{"compound": "SF4", "space_group": "C2/c", "method": "ML-r2SCAN+rVV10", "m_h [m_e]": 5.0}
{"compound": "monoclinic Ba(BF4)2 (barium tetrafluoroborate)", "space_group": "C2/m", "method": "ML-DFT (r2SCAN)", "m_h [m_e]": 12.1}
{"compound": "tetragonal ordered BaHf0.25Ti0.75O3", "space_group": "I4mm", "method": "ML-DFT (r2SCAN)", "m_h [m_e]": 1.87}
{"compound": "Rb3PS4", "space_group": "Pnma", "method": "ML-r2SCAN+rVV10, without spin-orbit coupling, averaged at 300 K, over all directions", "average effective mass of holes [m_e]": 4.2}
{"compound": "triclinic LiMoO2(PO4)", "space_group": "P-1", "method": "ML-DFT (r2SCAN)", "m_h [m_e]": 6.9}
{"compound": "trigonal CoMnIO6", "space_group": "P-31c", "method": "ML-r2SCAN+U", "m_h [m_e]": 10.3}
{"compound": "triclinic YMnW2O8", "space_group": "P-1", "method": "ML-r2SCAN+U", "m_h [m_e]": 7.7}
{"compound": "BeSnS2", "space_group": "Pmc21", "method": "ML-r2SCAN+rVV10", "m_h [m_e]": 0.40}
{"compound": "rhombohedral BaSrCoWO6", "space_group": "R3m", "method": "ML-r2SCAN+U", "m_h [m_e]": 5.2}
{"compound": "triclinic V6CoBr10", "space_group": "P-1", "method": "ML-r2SCAN+rVV10", "m_h [m_e]": 13.9}
{"compound": "hexagonal In2(HPO3)3 (indium(III) phosphite)", "space_group": "P63/m", "method": "ML-DFT (r2SCAN)", "m_h [m_e]": 10.5}
{"compound": "NiErF6", "space_group": "R-3", "method": "ML-r2SCAN+rVV10, without spin-orbit coupling, averaged at 300 K, over all directions", "average effective mass of holes [m_e]": 8.3}
{"compound": "monoclinic Sr2DyAgSe4", "space_group": "P2/m", "method": "ML-r2SCAN+rVV10", "m_h [m_e]": 0.64}
{"compound": "orthorhombic Sr(ClO3)2 (strontium chlorate)", "space_group": "Fdd2", "method": "ML-DFT (r2SCAN)", "m_h [m_e]": 9.5}
{"compound": "C12H8P8", "space_group": "P-1", "method": "ML-r2SCAN+rVV10", "m_h [m_e]": 2.41}
{"compound": "hexagonal NaMoO2(NbO4)", "space_group": "P63/m", "method": "ML-DFT (r2SCAN)", "m_h [m_e]": 5.5}